Estimates for ideal, clean interfaces

{"formula": "bcc Mo(110) on orthorhombic Ag3PS4(010)", "xc": "ML-estimated r²SCAN+rVV10", "remark": "this method failed a lab check: work of separation", "ideal work of separation [J/m2]": 2.4}